Machine-learning estimates, not calculations

surrogate r²SCAN+rVV10 run on Fm3̄m Al (111)/P6₄22 TaSi₂ (101̄0) junction finished: work of separation per unit area = 2.75 J/m²
surrogate r²SCAN+rVV10 run on Fm3̄m LaH₂ (111)/P4₂/mnm MoO₂ (001) junction finished: work of separation per unit area = 2.3 J/m²
surrogate r²SCAN+rVV10 run on Fd-3m MgCu2(111) on P63/mmc Ta2AlC(0001) finished: work of separation per unit area = 4.31 J/m²
surrogate r²SCAN+rVV10 run on Cmc2₁ Ge₂ON₂ (110)/R3c BiAlO₃ (112̄0) junction finished: work of separation per unit area = 2.13 J/m²